# A fitted model's guesses for real and hypothetical materials (not first-principles results)

TaIrO5 in P42/mnm, no. 136
functional: ML-r2SCAN+rVV10
estimated bandgap energy: 0.00 eV

ZrSn3 in Cmcm, no. 63
functional: ML-DFT-r2SCAN
formation enthalpy: -0.27 eV per atom

Mg6Zn4In9Ga2 in C2/m, no. 12
functional: ML-DFT-r2SCAN
formation enthalpy: -0.03 eV per atom

ZnBe2N2 in C2/c, no. 15
functional: ML-r2SCAN, quasi-harmonic to first order
mean linear thermal expansion coefficient at 300 K from r2SCAN: 6.9 10⁻⁶/K

amorphous Si47Ni29La24 oxynitride with 15% N
functional: ML-r2SCAN+rVV10
remark: a learned potential made the glass
Young's modulus: 89 GPa

PbHoCuSe3 in Pnma, no. 62, neutral selenium-site vacancy, Se-rich limit
functional: ML-r2SCAN+rVV10
formation enthalpy: 3.06 eV

TiFe2Ga/AlSb (110)
functional: ML-DFT-r2SCAN
interfacial energy: 0.92 J/m2

Pmmn Cu3Sn(021) on P63/mmc BN(0001)
functional: ML-r2SCAN+rVV10
remark: this method failed a lab check
ideal work of separation (W_sep): 0.38 J/m2

CrSbF10 in Pmm2, no. 25
functional: ML-r2SCAN+U and HSE06
optical permittivity ε_opt: 2.22

Zn14InFe3O20 in P63/m, no. 176
functional: ML-DFT-r2SCAN
G: 44.3 GPa

Bi2Ge2O7 in C2/m, no. 12
functional: ML-DFT-r2SCAN
electronic dielectric permittivity ε_el (r2SCAN meta-GGA): 4.39

Ru (0001)/diamond-structured C (001) interface
functional: ML-r2SCAN+rVV10 with HSE06 band edges
n-SBH: 4.46 eV

HoBiSe3 in R3m, no. 160
functional: ML-r2SCAN+rVV10
bulk modulus K: 35.7 GPa

AuHgSb in F-43m, no. 216, (111) face
functional: ML-RPBE
N adsorption energy (RPBE): 2.21 eV

Cs3NaRu2O8 in C2/c, no. 15, (010) face
functional: ML-DFT-r2SCAN
ionisation energy: 3.90 eV

Y7Ti12Ge3 in Cmmm, no. 65
functional: ML-DFT-r2SCAN
G: 41.9 GPa